Output of a DFT surrogate for real and hypothetical materials (not simulated directly)

ML-r2SCAN run on La₂Pd₃InAs₄ [Pmn2₁] finished: plasma frequency = 2.8 eV
ML-HSE06 run on non-crystalline Se₀.₄S₀.₂₈As₀.₁₆Ga₀.₁₁Ge₀.₀₅ (remark: a learned potential made the glass) finished: predicted gap without tail states = 2.2 eV
ML-r2SCAN+rVV10 run on C₄H₇O₂Br [P2₁] finished: hole mass = 6 m_e
ML-r2SCAN run on non-crystalline silicon boron oxynitride (B/(Si+B) = 0.18, N/(N+O) = 0.71) (remark: a learned potential made the glass) finished: static dielectric constant = 6.8
ML-HSE06 run on Mg₃Sn₂O₆ [R3c] finished: predicted band gap = 3.3 eV
ML-r2SCAN+rVV10 run on Ag₂MgSnTe₄(001) surface [I-42m] finished: ionization potential = 5.2 eV
ML-r2SCAN+U run on AgV(AsO₄)₂(10-11) surface [R-3], from the bulk band edges finished: ionization potential = 8.0 eV
ML-r2SCAN run on non-crystalline Ga₀.₈₇La₀.₁₃Ox (remark: a learned potential made the glass) finished: predicted gap with tail states = 3.3 eV